ML estimates (not simulated directly):

Calculations on Ba2AcZn3Ag (space group Cm) with ML-r2SCAN meta-GGA yield a free-carrier plasma frequency of 2.59 eV. With ML-r2SCAN+rVV10, we obtain for the TaC (100)/Co2FeGa (100) interface (remark: this method failed a lab check) a work of separation of 4.67 J/m^2. Calculations on LaFe2Ga8 (space group Pbam) with ML-r2SCAN meta-GGA yield a free-carrier plasma frequency of 2.00 eV. With ML-HSE06 hybrid DFT, we obtain for F-site O in Ga3F8 (space group Immm) (remark: further charges may be stable) a trap level E_t − E_v (0/−) of 2.35 eV. With ML-HSE06+SOC, we obtain for the junction between InGaSb (6.25% In) and InAlAs (50% In) (substrate: AlAs0.4375Sb0.5625(110)) (remark: this method failed a lab check) a VBM of the first layer relative to the second layer of 1.13 eV. With ML-HSE06 hybrid DFT, we obtain for an Al-site vacancy in Ag2Al2SeS3 (space group C2) (remark: further charges may be stable) a trap level E_t − E_v (+/0) of 0.86 eV. With ML-r2SCAN+rVV10 with HSE06 band edges, we obtain for the 1L-MoTe2/Au (111) interface (remark: this method failed a lab check) an E_c − E_F at the interface of 0.62 eV. With ML-r2SCAN+rVV10, we obtain for CsPaAlBS6 (space group C2/m) a hole effective mass m_h* of 1.97 mₑ.